Output of a DFT surrogate for possibly hypothetical materials (not first-principles results):

Calculations on triclinic C19H15N3O3 [P-1] with ML-r²SCAN+rVV10 yield a mean electron effective mass of 7.9 m_e. With ML-r²SCAN+U, we obtain for monoclinic BaSrV2Si4O12 [Cc] a mean electron effective mass of 0.52 m_e. Calculations on Li dissolved in Co at 550 K with ML-r2SCAN yield a free energy of segregation to grain boundaries of -0.24 eV. Calculations on rhombohedral MgNiTi3O8 [R-3m] with ML-r²SCAN+U (remark: without LO-TO splitting) yield a highest zone-center phonon frequency of 737 cm-1. With ML-HSE06, we obtain for amorphous Si72Al28 oxynitride with 28% N (remark: a learned potential made the glass) an estimated gap with tail states of 4.78 eV. With ML-r2SCAN, we obtain for YPO3 [R3m] a mean electron effective mass of 1.01 m_e. Calculations on In0.125Al0.6875Ga0.1875N/In0.1875Ga0.8125N on Al0.1875Ga0.8125N(0001) with ML-HSE06 + SOC (remark: this method failed a lab check) yield an electron barrier from the first layer into the second of -0.92 eV. Calculations on SrNi3(CO3)4 [R3] with ML-r²SCAN+U yield a mean electron effective mass of 12.7 m_e. Calculations on orthorhombic Li2AgP [Cmcm] with ML-r2SCAN yield a bulk modulus of 48.4 GPa. With ML-r²SCAN+rVV10, we obtain for P4/nmm NdOCl(001) on R-3m NaLaS2(10-14), fit 2 (remark: this method failed a lab check) a work of separation of 0.46 J/m². With ML-r2SCAN, we obtain for Sr4YScSb2O12 [P1] a static dielectric constant of 17.9. Calculations on Er3Si5 on 3C-SiC(001) with ML-r2SCAN yield an interface energy of 1.74 J/m². Calculations on the junction between In0.0625Al0.9375As0.5P0.5 and Ga0.25Al0.75As on GaAs(001) with ML-HSE06 + SOC (remark: this method failed a lab check) yield a hole barrier from the first layer into the second of -0.29 eV. Calculations on the junction between InAs and In0.5Al0.125Ga0.375As on InAs(001) with ML-HSE06 + SOC (remark: this method failed a lab check) yield a hole barrier from the first layer into the second of -0.09 eV. With ML-r2SCAN, we obtain for tetragonal FePd5Pt4 [P4/mmm] a plasma frequency of 6.01 eV. With ML-r²SCAN+U, we obtain for the (010) surface of monoclinic MgV2O6 [C2/m] an ionization energy of 7.87 eV. With ML-r2SCAN, we obtain for rhombohedral Ca3Ba7Sc2 [R-3m] a formation energy of 0.10 eV/atom. With ML-r2SCAN, we obtain for the (110) surface of tetragonal Co3Ni12Pt [P4/mmm] a work function of 4.64 eV. Calculations on S on Tl's site in LiTlCuInS4 [I-4] with ML-r²SCAN with HSE06 band edges (remark: further charges may be stable) yield a transition level above valence band (0/-1) of 0.95 eV. With ML-r2SCAN, we obtain for a dilute Ge solute in Ru [Im-3m] a heat of solution from its element of -0.14 eV. With ML-r2SCAN, we obtain for rhombohedral Nb3AsP6O24 [R3] a mean electron effective mass of 7.2 m_e. Calculations on a Mn substitutional on Ba in fresnoite (Ba2TiSi2O8) (at the allowed chemical potentials that minimize its formation energy) with ML-r²SCAN with HSE06 band edges (remark: further charges may be stable) yield a formation energy with Fermi level in mid gap of 1.46 eV. With ML-r²SCAN+rVV10, we obtain for amorphous Ta75Bi13Au12 oxide (remark: a learned potential made the glass) a Young's modulus of 81 GPa. Calculations on the junction between Ga0.4375In0.5625As and GaSb0.25As0.75 on InP(001) with ML-HSE06 + SOC (remark: this method failed a lab check) yield an electron barrier from the first layer into the second of 0.28 eV.